Estimated by a model fitted to DFT

With surrogate r²SCAN+rVV10, we obtain for tetragonal FePt(001) grown on orthorhombic CoB(210) a W_sep of 4.6 J m-2.

With surrogate r²SCAN+rVV10, we obtain for monoclinic Ni3Sn4(001) grown on bcc Na(111) a W_sep of 1.1 J m-2.

Calculations on monoclinic ScAl3N4(010) [wurtzite (11-20)] grown on palmierite-type Ba3P2O8(0001) with surrogate r²SCAN+rVV10 yield a W_sep of 0.8 J m-2.

Calculations on orthorhombic BiTi8O7(010) grown on double perovskite Ca3WO6(10-1) with surrogate r²SCAN+rVV10 (remark: this method failed a lab check: work of separation) yield a W_sep of 1.8 J m-2.

With surrogate r²SCAN+rVV10, we obtain for Ni(111) deposited on Sr-terminated SrHfO3(101) (remark: this method failed a lab check: a work of adhesion's change between two substrates) a W_sep of 1.4 J m-2.

With surrogate r²SCAN+rVV10, we obtain for P63/mmc WS2(0001) on Fm-3m K2SiF6(111) a W_sep of 0.2 J m-2.

Calculations on CsCl-type NdHg(100) grown on hexagonal Ta4AlC3(0001) with surrogate r²SCAN+rVV10 yield a W_sep of 3 J m-2.

Calculations on hexagonal Zn(10-10) grown on orthorhombic KAuO2(001) with surrogate r²SCAN+rVV10 (remark: this method failed a lab check: work of separation) yield a W_sep of 0.3 J m-2.

Calculations on P63/mmc Na3Sb(10-10) on Cmc21 Al4CO4(110) with surrogate r²SCAN+rVV10 yield a W_sep of 1.3 J m-2.

Calculations on cubic BeS(110) grown on ferroelectric orthorhombic ZrO2(100) with surrogate r²SCAN+rVV10 yield a W_sep of 0.9 J m-2.

Calculations on orthorhombic PdGe(101) grown on cubic CsBr(110) with surrogate r²SCAN+rVV10 (remark: this method failed a lab check: work of separation) yield a W_sep of 0.5 J m-2.

With surrogate r²SCAN+rVV10, we obtain for delafossite PtCoO2(01-12) grown on hexagonal Zr(0001) a W_sep of 4.5 J m-2.

Calculations on tetragonal Cr5B3(101) grown on cubic La2O3(110) with surrogate r²SCAN+rVV10 (remark: this method failed a lab check: work of separation) yield a W_sep of 2.1 J m-2.

With surrogate r²SCAN+rVV10, we obtain for tetragonal Ba2PbO4(110) grown on cubic BeS(111)A a W_sep of 1.4 J m-2.

Calculations on C40 TaGe2(10-11) grown on orthorhombic HfSi2(021) with surrogate r²SCAN+rVV10 yield a W_sep of 2.7 J m-2.

With surrogate r²SCAN+rVV10, we obtain for cubic Yb(111) grown on orthorhombic CoGe2(111) a W_sep of 2.3 J m-2.

With surrogate r²SCAN+rVV10, we obtain for MoSi2-type TaNi2(001) grown on kagome CoSn(10-10) a W_sep of 3.6 J m-2.

Calculations on fcc Ni(111) grown on fcc Cu(100) with surrogate r²SCAN+rVV10 yield a W_sep of 3.7 J m-2.

Calculations on P-4m2 AlGaAs2(001) [zincblende (100)] on Pnma SrHfO3(101) with surrogate r²SCAN+rVV10 yield a W_sep of 1.2 J m-2.

With surrogate r²SCAN+rVV10, we obtain for rock-salt LiF(100) grown on orthorhombic AlO2H(100) a W_sep of 0.4 J m-2.

With surrogate r²SCAN+rVV10, we obtain for rhombohedral LaAlO3(10-11) grown on trigonal La2O3(0001) a W_sep of 1.1 J m-2.

With surrogate r²SCAN+rVV10, we obtain for fcc Rh(110) grown on scheelite-type SrZnF4(101) (remark: this method failed a lab check: work of separation) a W_sep of 1.2 J m-2.

With surrogate r²SCAN+rVV10, we obtain for 1T'-MoTe2(001) grown on tetragonal Ta5Si3(101) a W_sep of 1.6 J m-2.

Calculations on Pm-3m ScAl3(100) on I41/a BaWO4(001) with surrogate r²SCAN+rVV10 (remark: this method failed a lab check: work of separation) yield a W_sep of 1.1 J m-2.

With surrogate r²SCAN+rVV10, we obtain for Pm-3m NdCd(111) on P4/mmm CoPt(101) a W_sep of 3.4 J m-2.

With surrogate r²SCAN+rVV10, we obtain for orthorhombic BaPd(111) grown on orthorhombic Ag3Sn(001) a W_sep of 1.5 J m-2.

Calculations on cubic BaSnO3(110) grown on tetragonal BiOI(001) with surrogate r²SCAN+rVV10 yield a W_sep of 0.3 J m-2.

With surrogate r²SCAN+rVV10, we obtain for hexagonal NbSi2(10-10) grown on fcc Pt(110) a W_sep of 5.6 J m-2.

Calculations on cubic BaSnO3(100) grown on rhombohedral Ba2NF(01-12) with surrogate r²SCAN+rVV10 yield a W_sep of 2 J m-2.

Calculations on orthorhombic ZrSi(010) grown on double perovskite Ca3WO6(010) with surrogate r²SCAN+rVV10 (remark: this method failed a lab check: work of separation) yield a W_sep of 1.4 J m-2.

Calculations on CuZn(110) deposited on Si-terminated RuSi(111) with surrogate r²SCAN+rVV10 (remark: this method has passed no lab check, and failed one on pairs that react) yield a W_sep of 2.6 J m-2.

Calculations on C15 ScNi2(111) grown on trigonal Se(10-10) with surrogate r²SCAN+rVV10 (remark: this method failed a lab check: work of separation) yield a W_sep of 4.2 J m-2.